Approximate values: calculated results with some random noise added.

Estimated E(-1/-2) - E_VBM for the W vacancy neighboring Ta at the W position in 2H-WS₂ (approximate HSE): about 0.28 eV.
In the case of InOBr on WSe2 (remark: this method failed a lab check: barrier for holes), the VBM of WSe₂ relative to InOBr from approximate r2SCAN+rVV10 with HSE06 band edges is about 2.76 eV.
Turning to La on Zr's site next to Mg on Hf's site in HfZrO4 (Pc, an ordered alloy) (remark: the host may rearrange around La_Zr–Mg_Hf(-1)), the approximate HSE E_CBM - E(-1/-3) amounts to 3.80 eV.
The entry for a monovacancy neighboring a monovacancy in alpha-Ge (remark: v_Ge–v_Ge(0) may not be converged) records the approximate HSE pair binding energy (energy released on pairing) for neutral defects as about 1.97 eV.
For calcium disilicide deposited on zinc oxide (0001) (remark: this method failed its lab check), the EF − Ev at the interface expected from approximate r2SCAN with HSE06 band edges is 3.33 eV.
Question: For the N vacancy neighboring Mg at the Al position in w-AlN, what is the E(0/-1) - E_VBM in approximate HSE? Answer: about 4.51 eV.
For Sn at the Hf position neighboring La at the Hf position in monoclinic HfO₂, the metastable E(-2/-3) - E_VBM at the approximate r²SCAN level of theory is about 4.0 eV.
As for a vacancy of N next to a vacancy of Si in Si2N2O (Cmc21) (remark: v_N–v_Si(-1) can rearrange into a lower defect; v_N–v_Si can rearrange into a lower defect; v_N can rearrange into a lower defect; the host may rearrange around v_Si(-2); v_Si can rearrange into a lower defect), the pair binding energy (energy released on pairing) for (V_N–V_Si) (q = -1) formed from V_N (q = +1) + V_Si (q = -2) with approximate r²SCAN comes out at about 4.93 eV.
The ΔEm for 3D migration for diffusion of interstitial H in diamond-cubic C (singly positive), according to approximate HSE, is about 0.4 eV.
When N at the O position neighboring antisite Ga on the Zn sublattice in ZnGaInO₄ (P2/m, ordered alloy) (remark: Ga_Zn–N_O(+4) may not be converged; N_O(+5) may not be converged) is treated with approximate HSE, the pair binding energy (energy released on pairing) for Fermi energy at the valence band edge is -3.17 eV.
Next is the ZrW₂(110) (Fd-3m)/calcium pyroniobate (110) (Fd-3m) contact (remark: this method failed a lab check: a barrier's change between two metals on one substrate), where approximate r2SCAN+rVV10 with HSE06 band edges puts the EF − Ev at the interface at 2.5 eV.
If approximate r²SCAN is used for Hf at the Si position neighboring C at the Si position in β-Si₃N₄, the resulting E(-2/-3) - E_VBM is about 4.04 eV.
The value we adopt for the approximate HSE metastable E(-1/-2) - E_VBM of S at the O position neighboring C at the O position in m-HfO₂ (remark: a level of C_O–S_O may be missing) is 3.76 eV.
